Calculated results with some random noise added

Calculations on C on Al's site in α-Al2O3 with approximate HSE06 yield a transition level for +2/+1 relative to the VBM of 0.61 eV.
With approximate HSE06, we obtain for Ta on Hf's site in HfO2 (space group Pca21) (remark: some electrons of Ta_Hf(-4) may be the host's own; some electrons of Ta_Hf(-5) may be the host's own; Ta_Hf(-5) may not be converged) a ε(-4/-5) above the valence band maximum of 5.68 eV.
Calculations on substitutional Sc on the Mg site immediately neighbouring F occupying one O site in MgO (space group Fm-3m) with approximate HSE06 yield a charge-conserving binding energy for F_O(+1) + Sc_Mg(0) → F_O–Sc_Mg(+1) of 0.42 eV.
With approximate HSE06, we obtain for substitutional Pt on the Si site directly beside Sn substituting for Si in Si-I a binding energy for Pt_Si(+2) + Sn_Si(0) → Pt_Si–Sn_Si(+2) of 0.24 eV.
Calculations on interstitial N diffusion in MoS2 (space group P63/mmc) (bulk 2H, charge 0, unpaired electrons: 1) with approximate HSE06 yield a kinetic barrier to long-range diffusion (within the (0 0 1) plane) of 2.24 eV.
Calculations on a complex of a missing nitrogen atom and a hydrogen atom at an interstitial site in bulk hexagonal BN with approximate HSE06 yield a pair binding energy at total charge 0 of 3.16 eV.
With approximate HSE06, we obtain for one Cl atom in place of a host C atom and one B atom in place of a host C atom on neighbouring sites in 4H-SiC (space group P63mc) a transition level above valence band (+1/0) of 2.75 eV.
With approximate HSE06, we obtain for Ga on the Si sublattice directly beside Zr at a site normally held by Si in α-quartz SiO2 (remark: the host may rearrange around Ga_Si–Zr_Si(+1)) a distance of the +1/0 level below the conduction band of 7.5 eV.
With approximate HSE06, we obtain for interstitial gold diffusion in CaF2 (space group Fm-3m) (fluorite-type, charge +1) a migration energy (in all three dimensions) of 0.84 eV.
With approximate r2SCAN, we obtain for interstitially diffusing C, q = +4 in hexagonal La2O3 (remark: The lowest form's or the saddle's largest moves, in the smaller cell and then in HSE06, add up to over 0.8 Å, so HSE06's value is less sure) a migration barrier (within the (0 0 1) plane) of 1.63 eV.
Calculations on one F atom in an interstitial position with substitutional B on the Ga site as its nearest neighbour in wurtzite GaN with approximate HSE06 (remark: B_Ga–F_i(+1) can rearrange into a lower defect; B_Ga–F_i can rearrange into a lower defect; the host may rearrange around B_Ga–F_i(+1); F_i can rearrange into a lower defect) yield an energy lowering upon pairing, B_Ga(0) + F_i(+1) → B_Ga–F_i(+1) of 1.04 eV.
With approximate HSE06, we obtain for a nearest-neighbor pair of Ti on the Zr site and substitutional Mg on the Zr sublattice in monoclinic ZrO2 (remark: the host may rearrange around Mg_Zr–Ti_Zr(+1); the host may rearrange around Mg_Zr(+1)) an energy lowering upon pairing, Mg_Zr(+1) + Ti_Zr(0) → Mg_Zr–Ti_Zr(+1) of -0.11 eV.
With approximate HSE06, we obtain for the H_i-N_i complex in 2H-AlN a +1/0 charge-state transition energy above the VBM of 1.24 eV.
Calculations on the 1NN complex of the Hf_Si substitutional defect with the C_Si substitutional defect in β-Si3N4 with approximate HSE06 yield a ε(0/-1) referenced to the valence band edge of 3.33 eV.
Calculations on nitrogen substituting for tellurium paired with a zinc vacancy in cubic ZnTe with approximate HSE06 (remark: N_Te–v_Zn(+2) can rearrange into a lower defect; the host may rearrange around N_Te–v_Zn(+2); N_Te–v_Zn can rearrange into a lower defect) yield a binding energy of the +2 complex of 0.99 eV.
With approximate HSE06, we obtain for Ta on Hf's site next to Y on Zr's site in HfZrO4 (space group Pc) (an ordered alloy) a +1/0 charge-state transition energy above the VBM of 0.46 eV.
With approximate HSE06, we obtain for a complex of substitutional C on the P sublattice and Cd substituting for In in zinc-blende InP (remark: C_P–Cd_In can rearrange into a lower defect) a fixed-charge binding energy for C_P(-1) + Cd_In(-1) → C_P–Cd_In(-2) of -0.41 eV.
Calculations on Al at a Ti site next to interstitial H in rutile TiO2 (space group P42/mnm) with approximate HSE06 (remark: sensitive to the host's soft mode) yield a 0/-1 ionization level above the VBM of 3.53 eV.
With approximate r2SCAN, we obtain for C(i)(+4) in YF3 (orthorhombic) a migration barrier (along [0 1 0]) of 2.09 eV.
With approximate HSE06, we obtain for one Hf atom in place of a host Y atom immediately neighbouring N substituting for O in bixbyite Y2O3 an energy lowering upon pairing, Hf_Y(+1) + N_O(-1) → Hf_Y–N_O(0) of 0.81 eV.
Calculations on an O vacancy in rhombohedral LaAlO3 (space group R-3c) with approximate HSE06 yield a ε(+1/0) − E_V of 3.98 eV.
Calculations on interstitial gold diffusion in Y3Al5O12 (space group Ia-3d) (garnet, charge +1) with approximate r2SCAN yield a hopping barrier for long-range diffusion (in all three dimensions) of 0.57 eV.
With approximate HSE06, we obtain for N at a site normally held by O immediately neighbouring Sn on the Ga sublattice in β-Ga2O3 a thermodynamic +2/+1 level above the valence band of 1.31 eV.
With approximate HSE06, we obtain for Se substituting for As directly beside Si occupying one Ga site in zinc-blende GaAs (space group F-43m) a transition level below conduction band (+2/0) of -0.05 eV.